Approximate values from a learned model for materials that may not exist

Within ML-DFT-r2SCAN, AlV5Ni3C3 (aluminum vanadium nickel carbide) (Imm2, orthorhombic) is found to have an interband contribution to ε2 at 0.5 eV of 75.
Within ML-DFT-r2SCAN, Sr3Au2 intermetallic (P4/mbm, tetragonal) is found to have an interband contribution to ε2 at 0.5 eV of 58.
Ba3Pd7Au2 intermetallic (R-3m, rhombohedral) was studied in ML-DFT-r2SCAN, where its interband contribution to ε2 at 0.5 eV equals 16.1.
Within ML-DFT-r2SCAN, Ca2Ag3AuMn4 intermetallic (P-4m2, tetragonal) is found to have an interband contribution to ε2 at 0.5 eV of 75.
Within ML-DFT-r2SCAN, CuN6Pd5 (Pmmn, orthorhombic) is found to have an interband contribution to ε2 at 0.5 eV of 33.8.
Within ML-DFT-r2SCAN, Sc12VMoRh10 intermetallic (I-4, tetragonal) is found to have an interband contribution to ε2 at 0.5 eV of 81.
Sc7Ni7Ge7Pd (P-62m) was studied in ML-DFT-r2SCAN, where its interband contribution to ε2 at 0.5 eV equals 28.9.
Within ML-DFT-r2SCAN, SnIrMg2 intermetallic (P2_1/m, monoclinic) is found to have an interband contribution to ε2 at 0.5 eV of 39.0.